Estimates from a network trained on simulations

We ran ML-r2SCAN+U on NiIn2OF5 (Cm, No. 8) and found that its mean electron mass is 0.51 m_e.
When silver aluminum ditelluride (Pmn21, No. 31) (at T = 300 K) is calculated with ML-r2SCAN+rVV10, the isotopically pure lattice thermal conductivity is 1.25 W/(m K).